README: all listed values are machine-learned estimates of what the stated method would give and should not be cited as calculations or measurements. Some random noise has been added.

According to ML-predicted HSE06, the trapping energy (energy released when the neutral cluster binds one more neutral interstitial) for a vacancy with three P on neighbouring lattice sites in Si (Fd-3m) with the W interstitial attached equals 2.18 eV.
ML-predicted HSE06 | the first-neighbour pair formed by the C-on-Ge substitution and an extra B atom between lattice sites in SiGe, ordered as zinc blende (the real alloy is random) | binding energy (separated minus paired, all defects neutral) | about 2.63 eV
With ML-predicted HSE06, the association energy (energy released on pairing, with all species neutral) for the C_Ge substitutional defect immediately neighbouring substitutional Nb in Ge (Fd-3m) is about 1.2 eV.
If ML-predicted HSE06 is used for a complex of the Nb-on-Ge substitution and substitutional Au on the Si site at nearest-neighbour separation in SiGe, the resulting neutral-state binding energy is about 1.7 eV.
ML-predicted HSE06 | interstitial Hf with a single Se atom replacing Ge as its nearest neighbour in SiGe, ordered as zinc blende (the real alloy is random) (remark: all defects neutral) | defect-pair binding energy | 1.32 eV
The pair binding strength (energy by which the neutral pair lies below its separate neutral constituents) that ML-predicted HSE06 assigns to a substitutional Sb atom paired with an interstitial Cu atom at nearest-neighbour distance in Si is 0.19 eV.
The binding energy (energy released when two neutral defects form a neutral pair) that ML-predicted HSE06 assigns to germanium with substitutional vanadium sitting right next to Ba at a site normally held by Ge is 2.11 eV.
With ML-predicted HSE06, the pair binding energy for SiGe, ordered as zinc blende (the real alloy is random) containing substitutional Cd on the Si site and one Zr atom in place of a host Ge atom as nearest neighbours (remark: all defects neutral) is 0.67 eV.
